Machine-learning estimates, not calculations

surrogate r²SCAN+rVV10 run on Fm-3m Fe3Al(100) on Fm-3m NbC(100) finished: work of interfacial separation = 3.6 J/m^2
surrogate r²SCAN+rVV10 run on C2/m TaSb2(20-1) on Pm-3m VRh3(100) finished: work of interfacial separation = 3.2 J/m^2
surrogate r²SCAN+rVV10 run on NiGe(111) with a Pt(111) overlayer (remark: this method has passed no lab check, and failed one on pairs that react) finished: work of separation (WoS) = 3.9 J/m^2
surrogate r²SCAN+rVV10 run on Au(110) with a MgB₂(101̄0) overlayer finished: work of interfacial separation = 2.4 J/m^2
surrogate r²SCAN+rVV10 run on Ca₃WO₆(010) with a LaInO₃(100) overlayer finished: work of interfacial separation = 2.6 J/m^2
surrogate r²SCAN+rVV10 run on ZnSnSb₂(110) with a Sr₃BiN(110) overlayer finished: work of interfacial separation = 0.9 J/m^2
surrogate r²SCAN+rVV10 run on Sb(011̄5) with a W₂B(101) overlayer finished: work of interfacial separation = 2.6 J/m^2
surrogate r²SCAN+rVV10 run on CuAlSe₂(101) with a fcc Co(110) overlayer (remark: this method failed a lab check: work of separation) finished: work of interfacial separation = 1.7 J/m^2